Neural-network predictions for known or invented materials (not calculations):

* TlGe4Bi16Te16 (P4/m): ML-r2SCAN+rVV10 Young's modulus of elasticity 41 GPa
* GeAs4Se8 (P21/c): ML-DFT (r2SCAN) Young's modulus of elasticity 22 GPa
* SrOPdAl2 (P4/nmm): ML-DFT (r2SCAN) Young's modulus of elasticity 102 GPa
* yttrium silver silicide Y2Ag3Si (Fmmm): ML-DFT (r2SCAN) Young's modulus of elasticity 85 GPa
* strontium lanthanum germanide SrLaGe3 (Fddd): ML-DFT (r2SCAN) Young's modulus of elasticity 78 GPa
* potassium niobium manganese selenide KNb12Mn8Se8 (P63/mmc): ML-DFT (r2SCAN) Young's modulus of elasticity 82 GPa
* La-Al-Co-Pd compound La5AlCo5Pd3 (Pmm2): ML-DFT (r2SCAN) Young's modulus of elasticity 56 GPa
* V2As2PbO11 (R32): ML-DFT (r2SCAN) Young's modulus of elasticity 71 GPa
* NbInRuNF7 (Cc): ML-r2SCAN+rVV10 Young's modulus of elasticity 34 GPa
* Mg-Au-Zn compound MgAu2Zn6 (C2/m): ML-DFT (r2SCAN) Young's modulus of elasticity 76 GPa
* NaTlSi2O6 (C2/c): ML-DFT (r2SCAN) Young's modulus of elasticity 122 GPa
* Sc-U-Ru compound Sc3U2Ru4 (C2/m): ML-DFT (r2SCAN) Young's modulus of elasticity 132 GPa
* La-Ni-Zn compound La2NiZn5 (Cmcm): ML-DFT (r2SCAN) Young's modulus of elasticity 56 GPa
* Na-Nb-Hf compound NaNb8Hf (P4/nmm): ML-r2SCAN+rVV10 Young's modulus of elasticity 75 GPa
* Sc-Mg-Ir compound ScMg2Ir (Cmcm): ML-DFT (r2SCAN) Young's modulus of elasticity 80 GPa
* VSe (P4/nmm): ML-r2SCAN+D4 Young's modulus of elasticity 56 GPa
* Ba5In2Ag3Pd4Pt2 (F-43m): ML-DFT (r2SCAN) Young's modulus of elasticity 45 GPa
* Sn3BiSbTe2 (C2/m): ML-DFT (r2SCAN) Young's modulus of elasticity 49 GPa
* B3Sn5 (P-4m2): ML-DFT (r2SCAN) Young's modulus of elasticity 95 GPa
* Cd2TiGeO6 (P21/c): ML-DFT (r2SCAN) Young's modulus of elasticity 257 GPa
* potassium nickel germanide K2Ni2Ge (Immm): ML-DFT (r2SCAN) Young's modulus of elasticity 37 GPa
* Sc4KSe2 (Cmcm): ML-DFT (r2SCAN) Young's modulus of elasticity 59 GPa
* Cu2CdSiOTe3 (Fdd2): ML-DFT (r2SCAN) Young's modulus of elasticity 56 GPa
* yttrium lutetium zirconium boride YLuZr9B6 (P6/mmm): ML-DFT (r2SCAN) Young's modulus of elasticity 177 GPa
* Zr-Pd-Bi compound Zr6PdBi2 (P-62m): ML-DFT (r2SCAN) Young's modulus of elasticity 146 GPa
* magnesium niobium cobalt oxide Mg8Nb7Co8O (P-62m): ML-DFT (r2SCAN) Young's modulus of elasticity 147 GPa
* lithium nickel cobalt oxide Li4Ni3Co5O16 (P1): ML-r2SCAN+U Young's modulus of elasticity 179 GPa
* Ac2MgNbO6 (P321): ML-DFT (r2SCAN) Young's modulus of elasticity 193 GPa
* Ag-Ga-Sn compound AgGaSn (P4/nmm): ML-DFT-PBEsol Young's modulus of elasticity 40 GPa
* NpMo3As2 (P6/mmm): ML-DFT-PBEsol Young's modulus of elasticity 215 GPa
* cobalt ruthenium silicide Co3RuSi8 (Pm-3m): ML-DFT (r2SCAN) Young's modulus of elasticity 165 GPa
* Sr-La-Zr-Tl compound SrLaZrTl (F-43m): ML-DFT (r2SCAN) Young's modulus of elasticity 61 GPa